These calculated values have been blurred a little, so none is exact.

Based on approximate r2SCAN (Ansatz, on a learned potential's structure, mesh ang: 32), the E_seg per defect for a Σ3(112) grain boundary in W with F at interstitial site 1, P at interstitial site 3 and substitutional S at the compressed site, in a 3-fold supercell is estimated at -0.97 eV.
As for a Σ9(221) boundary in molybdenum with carbon segregated to interstitial site 1, the E_seg per defect with approximate DFT (r2SCAN) comes out at -2.3 eV.
With exchange and correlation described by approximate DFT (r2SCAN), the E_seg per defect for a (112̄2) GB in Ru missing one atom each at its spacious site and its tight site is about -1.6 eV.
For a system consisting of a Σ7(123) grain boundary in Mo, second form, with C for its tight atom, the approximate r2SCAN (VASP, on a learned potential's structure, cutoff ev: 450, mesh ang: 32, semicore: True) E_seg per defect is -2.9 eV.
Within the approximate DFT (r2SCAN) approximation, the E_seg per defect for a Σ19(116) grain boundary in Mo with C in hole 1 takes the value about -2.59 eV.
The approximate LDA (VASP, on a learned potential's structure, mesh ang: 32) functional places the E_seg per defect for a Σ9(221) boundary in iridium with silicon segregated to interstitial site 1 at -0.87 eV.
